Estimates for ideal, clean interfaces

TiH₂(112) on Ti₃AlC(100) by surrogate r2SCAN+rVV10 => separation work 3.38 J m⁻²
V₂AlC(0001) on hexagonal CdSe(11-20) by surrogate r2SCAN+rVV10 (remark: this method failed a lab check: work of separation) => separation work 2.45 J m⁻²
hexagonal MoS₂(0001) on KI(110) by surrogate r2SCAN+rVV10 => separation work 0.21 J m⁻²
Sr(111) coating on AlN(11−20) by surrogate r2SCAN+rVV10 (remark: this method failed its lab check) => ideal work of separation (W_sep) 1.39 J m⁻²